Output of a DFT surrogate for real and hypothetical materials (not simulated directly).

[ML-r²SCAN] amorphous Si54Mg36Y10 oxynitride with 10% N (remark: a learned potential made the glass): per-atom formation energy = -2.82 eV/atom
[ML-r²SCAN] Ga₂S₃ (110) surface (I4₁/amd), from the bulk band edges: IP = 6.34 eV